1. Sm3AsTe3 (R3c): ML-r2SCAN+rVV10 (remark: 4f levels left out) predicted band gap 0.78 eV